## YPdGa (P-62m), one gallium and one palladium atom with their lattice sites swapped, charge: 0
ML-DFT-r2SCAN results
total energy change on exchanging the positions of two nearby atoms: 0.84 eV